Rough figures, taken from calculations and perturbed at random

approximate HSE06 run on α-quartz germania, substitutional N impurity at the O site paired with a substitutional N impurity at the O site (N_O–N_O) (remark: the host may rearrange around N_O–N_O(+2); the host may rearrange around N_O(+2)) finished: binding energy (positive if they attract) (Fermi level at the host's own trapped hole's level) = 0.69 eV
approximate HSE06 run on zinc-blende ZnS in F-43m, Na on Zn's site next to a vacancy of S finished: binding energy (positive if they attract) (between neutral defects) = 1.71 eV